Calculated results with some random noise added

## β-Ga2O3 in C2/m, Ga vacancy
approximate HSE06 results
remark: the host may rearrange around v_Ga(-2); v_Ga can rearrange into a lower defect
thermodynamic charge transition level (-1/-2) from the valence band: 2.28 eV

## monoclinic HfO2 in P21/c, Sc on Hf's site next to Sr on Hf's site
approximate HSE06 results
remark: the host may rearrange around Sc_Hf–Sr_Hf(-1)
location of ε(-1/-3) above the valence band edge: 1.63 eV

## m-ZrO2, C on O's site next to Nb on Zr's site
approximate HSE06 results
transition level for -1/-2 relative to the VBM: 5.26 eV